Surrogate-model predictions

| compound | functional | remark | work of separation [J/m²] |
|---|---|---|---|
| fcc Pd(111)/orthorhombic YCuS₂(100) interface | ML-r2SCAN+rVV10 | this method failed a lab check: work of separation | 1.9 |